tetragonal ordered Hg0.5Zn0.5SnSb2 (space group I-4) / ML-r2SCAN+rVV10 / bulk modulus 47.5 GPa